Machine-learning estimates, not calculations

According to ML-estimated HSE06, the O–Lu complex (O_i–Lu_Si) in zinc-blende Si0.5Ge0.5 (an ordered alloy) (remark: shallow levels aren't counted) has a donor level (+/0) below E_c of 0.96 eV. At the ML-estimated HSE06 level, the Co–Cl complex (Co_i–Cl_i) in silicon shows a binding energy E_b (positive = bound) for (Cl_i-Co_i)⁺ from Cl_i⁰ + Co_i⁺ of 0.5 eV. According to ML-HSE06, the K–F complex (K_i–F_i) in A-lanthanum oxide (remark: shallow levels aren't counted) has a donor level (+/0) above E_v of 0.83 eV. At the surrogate HSE06 level, the F–Be complex (F_i–Be_i) in magnesium oxide shows a binding energy E_b (positive = bound) for neutral pair from neutral constituents of 5.02 eV. According to ML-HSE06, Sc on Zn's site next to a vacancy of Zn in zinc-blende ZnS (F-43m) has a binding energy E_b (positive = bound) for (Sc_Zn-v_Zn)⁺ from Sc_Zn⁺ + v_Zn⁰ of 0.36 eV. At the ML-predicted HSE06 level, the Ni–Mn complex (Ni_i–Mn_W) in 2H-tungsten diselenide shows a binding energy E_b (positive = bound) for (Mn_W-Ni_i)⁺ from Mn_W⁰ + Ni_i⁺ of 0.29 eV. At the surrogate HSE06 level, the F–Y complex (F_i–Y_Al) in corundum (alumina) (remark: shallow levels aren't counted) shows a donor level (+/0) above E_v of 0.77 eV. At the estimated HSE06 level, the Hf–As complex (Hf_Ga–As_N) in gallium nitride (remark: shallow levels aren't counted) shows a double donor level (2+/+) above E_v of 0.04 eV. According to ML-predicted HSE06, the Si–Al complex (Si_Ti–Al_Ti) in rutile titanium dioxide has a binding energy E_b (positive = bound) for Fermi level at the host's own trapped hole's level of 0.26 eV. At the ML-predicted HSE06 level, the Co–In complex (Co_i–In_Hf) in o-hafnium oxide (Pca21, No. 29) (remark: shallow levels aren't counted) shows a double acceptor level (−/2−) above E_v of 5.15 eV. According to ML-estimated HSE06, Li on Y's site next to interstitial Y in cubic Y2O3 (Ia-3) has a binding energy E_b (positive = bound) for (Li_Y-Y_i)⁺ from Li_Y²⁻ + Y_i³⁺ of 3.21 eV. According to ML-estimated HSE06, the N–Cd complex (N_O–Cd_Ga) in beta-gallium oxide (C2/m, No. 12) has a binding energy E_b (positive = bound) for E_F at midgap of -0.03 eV. According to ML-HSE06, the Sr–Al complex (Sr_Hf–Al_Zr) in ordered Hf0.5Zr0.5O2 (Pc, No. 7) (an ordered alloy) has a binding energy E_b (positive = bound) for (Al_Zr-Sr_Hf)⁻ from Al_Zr⁻ + Sr_Hf⁰ of 1.31 eV. According to estimated HSE06, the Zr–F complex (Zr_Be–F_O) in wurtzite beryllium oxide (P63mc, No. 186) (remark: shallow levels aren't counted) has a transition level (3+/+) above E_v of 4.87 eV. At the ML-predicted HSE06 level, the Si–Li complex (Si_N–Li_Si) in beta-silicon nitride (P63/m, No. 176) shows a binding energy E_b (positive = bound) for (Li_Si-Si_N)⁻ from Li_Si²⁻ + Si_N⁺ of 4.06 eV. At the surrogate r2SCAN level, vacancy-mediated Be diffusion on the B sublattice in zinc-blende boron arsenide (F-43m, No. 216) (+2 charge state) shows a migration barrier of 3.11 eV. According to ML-predicted HSE06, the Sr–Sb complex (Sr_Zr–Sb_Zr) in baddeleyite (zirconia) has a binding energy E_b (positive = bound) for Fermi level at the host's own trapped hole's level of 0.26 eV. At the ML-estimated HSE06 level, the K–Cd complex (K_Sn–Cd_Sn) in alpha-tin monoxide (P4/nmm, No. 129) (remark: shallow levels aren't counted) shows an acceptor level (0/−) above E_v of 0.2 eV. According to ML-estimated HSE06, the Nb–Fe complex (Nb_Ga–Fe_Ga) in gallium arsenide has a binding energy E_b (positive = bound) for (Fe_Ga-Nb_Ga)⁰ from Fe_Ga⁻ + Nb_Ga⁺ of 0.41 eV. According to surrogate r2SCAN, interstitial Fe diffusion in α-quartz germanium dioxide (P3121, No. 152) (neutral) has a migration barrier of 0.39 eV. According to estimated HSE06, the Sn–F complex (Sn_Ga–F_P) in gallium phosphide (remark: shallow levels aren't counted) has a transition level (+/−) above E_v of 1.53 eV. At the ML-r2SCAN level, Lu migration by the interstitial mechanism in ZnO (P63mc) (wurtzite, charge +1) shows a migration barrier of 1.02 eV. At the ML-estimated HSE06 level, the Ta–F complex (Ta_Cd–F_Te) in cadmium telluride shows a binding energy E_b (positive = bound) for neutral pair from neutral constituents of 0.76 eV. At the ML-estimated HSE06 level, the Y–Al complex (Y_Hf–Al_Hf) in zircon-type hafnium silicate shows a binding energy E_b (positive = bound) for (Al_Hf-Y_Hf)⁻ from Al_Hf⁰ + Y_Hf⁻ of 0.23 eV. According to ML-HSE06, the Sn–In complex (Sn_Si–In_Si) in zircon (ZrSiO4) (remark: shallow levels aren't counted) has a double acceptor level (−/2−) above E_v of 6.18 eV. At the ML-estimated HSE06 level, the Sn–P complex (Sn_C–P_Si) in 4H-silicon carbide (remark: shallow levels aren't counted) shows a double donor level (2+/+) below E_c of 2.99 eV. According to ML-predicted HSE06, the Se–Ba complex (Se_Sb–Ba_Ga) in gallium antimonide has a binding energy E_b (positive = bound) for E_F at midgap of 0.88 eV. At the surrogate HSE06 level, the Ni–Ga complex (Ni_i–Ga_Ge) in germanium shows a binding energy E_b (positive = bound) for E_F at midgap of 0.11 eV. According to ML-estimated HSE06, the Mn–Li complex (Mn_Al–Li_Al) in aluminum nitride has a binding energy E_b (positive = bound) for (Li_Al-Mn_Al)⁰ from Li_Al⁻ + Mn_Al⁺ of 1.38 eV. According to surrogate HSE06, Re on In's site next to interstitial N in bixbyite In2O3 (Ia-3) has a binding energy E_b (positive = bound) for (Re_In-N_i)²⁺ from Re_In²⁺ + N_i⁰ of 1.83 eV. According to ML-HSE06, Se on S's site next to Zn on W's site in 2H-WS2 (P63/mmc) (remark: shallow levels aren't counted) has a double acceptor level (−/2−) above E_v of 0.72 eV. According to estimated HSE06, the Si–Ge complex (Si_O–Ge_Si) in α-quartz silica has a binding energy E_b (positive = bound) for (Ge_Si-Si_O)²⁺ from Ge_Si⁰ + Si_O²⁺ of 2.38 eV.